glassy Si0.82Al0.18O0.347N1.042 by ML-r2SCAN+rVV10 (remark: a learned potential made the glass) → E_form -1.53 eV per atom
Cu(001) coating on wurtzite-type BeO(11−20) by ML-r2SCAN+rVV10 (remark: this method failed a lab check) → separation work 0.69 J m⁻²
CuZnGaSe3 (space group C222), Zn on Ga's site, in the growth that favours it most by ML-r2SCAN with HSE06 band edges (remark: further charges may be stable) → formation energy with the Fermi level at midgap -0.03 eV
C10H13N2O7Re (space group P-1) by ML-HSE06 → predicted band-gap energy 4.09 eV
Ibam Ba2ZnAs2(110) on P42/nmc ZrO2(100), fit 2 by ML-r2SCAN+rVV10 with HSE06 band edges → valence band discontinuity ΔE_v (positive if higher in the film) 3.83 eV
As2 Co2 O7 (space group C2/m, #12) by ML-HSE06 → optical dielectric constant 3.40
CoTc/a-Al2O3 interface by ML-r2SCAN (remark: a learned potential made the glass) → unrelaxed interfacial separation energy per unit area 1.93 J m⁻²
(20-1) K12 O15 Ru2 Sr1 surface (space group C2, #5) by ML-r2SCAN → ionization potential 2.97 eV
Lu2 O5 Pb2 (space group P-4m2, #115), interstitial Mn atom by ML-r2SCAN+rVV10 with HSE06 band edges (remark: further charges may be stable) → trap level E_t − E_v (+/0) 2.35 eV
amorphous Ge33As20S47 by ML-r2SCAN+D3 (remark: a learned potential made the glass) → E_form -0.14 eV per atom
Na2 Sn2 Te3 (space group C2/c, #15) by ML-r2SCAN+rVV10 → electron effective mass 0.30 m_0
KTa0.5Sb0.5O3/LaInO3 interface grown on PbSn0.5Ti0.5O3(001) by an ML model of a dielectric-dependent hybrid + spin-orbit coupling (remark: this method failed a lab check) → conduction band discontinuity ΔE_c (positive if higher in the second layer) 0.47 eV
(100) Ag2 F8 Zn1 surface (space group P21/c, #14), from the bulk band edges by ML-r2SCAN → ionization potential 9.62 eV
Al(001) coating on Sr-terminated orthorhombic perovskite-type SrHfO3(010) by ML-r2SCAN+rVV10 with HSE06 band edges → electron Schottky barrier 1.44 eV
Cu2 Ge1 Te4 Zn1 (space group Cccm, #66) by ML-r2SCAN+rVV10 → incompressibility 55 GPa
Cd1 Ge1 P2 (space group I-42d, #122), Li-for-Cd substitution, under the most favorable growth conditions for the defect by ML-r2SCAN with HSE06 band edges (remark: further charges may be stable) → formation energy with the Fermi level at midgap 0.26 eV